Machine-learning estimates, not calculations

α-BeO, Ni at an interstitial site adjacent to N substituting for O
functional: ML-predicted HSE06
binding energy with pair and constituents neutral: 3.79 eV

diamond-cubic germanium (space group Fd-3m), Al substitutional neighboring a vanadium substitutional
functional: ML-HSE06
complex binding energy (Al_Ge′ + vanadium_Ge• ⇌ (Al_Ge–vanadium_Ge)×, isolated defects minus complex): 0.47 eV

hafnon, HfSiO4, Sn-on-Hf substitution in the first coordination shell of substitutional Sc on the Hf site
functional: surrogate HSE06
binding energy (positive if they attract) (Sc_Hf(-1) + Sn_Hf(-2) → Sc_Hf–Sn_Hf(-3)): -0.5 eV

argutite (GeO2), first-neighbour pair formed by Hf substituting for Ge and Se occupying one O site
functional: ML-estimated HSE06
binding energy (positive if they attract) (Fermi level at mid-gap): -0.21 eV

α-quartz SiO2 (space group P3221), C replacing an O atom next to Zn replacing a Si atom
functional: ML-predicted HSE06
binding energy of the complex formed via C_O(0) + Zn_Si(0) → C_O–Zn_Si(0): 5.28 eV

polar orthorhombic HfO2, substitutional Sn on the Hf site as a nearest neighbour of P on the Hf sublattice
functional: ML-HSE06
binding energy (positive if they attract) (P_Hf(-3) + Sn_Hf(-2) → P_Hf–Sn_Hf(-5)): 0.01 eV

hexagonal La2O3, first-neighbour pair formed by Zr on the La sublattice and Ca occupying one La site
functional: surrogate HSE06
neutral binding energy: 4.47 eV

rutile SnO2, S substituting for O and Mg at a site normally held by Sn on neighbouring sites
functional: ML-estimated HSE06
energy released by the reaction Mg_Sn(-2) + S_O(+2) → Mg_Sn–S_O(0): 2.48 eV

h-BN, N monovacancy immediately neighbouring a single Zn atom replacing B
functional: surrogate HSE06
defect-pair binding energy for Zn_B(-1) + v_N(+1) → Zn_B–v_N(0): 4.18 eV

monoclinic Ga2O3, nearest-neighbour pair of a vacancy left by a missing O atom and Na at an interstitial site
functional: surrogate HSE06
binding energy for v_O(+2) + Na_i(+1) → v_O–Na_i(+3): -0.53 eV

zinc-blende InP, Sc_In-Sr_In complex
functional: surrogate HSE06
binding energy with pair and constituents neutral: 0.03 eV

zinc-blende GaAs (space group F-43m), F substituting for As next to Se substituting for As
functional: estimated HSE06
binding energy for F_As(-2) + Se_As(+1) → F_As–Se_As(-1): 1.02 eV